# Surrogate-model predictions for real and hypothetical materials (not calculations)

Calculations on SiO2/HfO2 (amorphous, oxide dipole layer with Sr/Sm = 75/25) with ML-DFT-r2SCAN (remark: a learned potential made the glass; this method failed a lab check; the HfO2 is largely crystalline) yield a change in threshold voltage of -1.026 V. With ML-DFT-r2SCAN, we obtain for Ti3Ta2Co2 [C2/m, #12] an unscreened plasma frequency of 2.85 eV.